| Compound | Symmetry | Method | Effective hole mass [m0] |
|---|---|---|---|
| KNa7In8S16 | P-1 | ML-r2SCAN+rVV10 | 1.82 |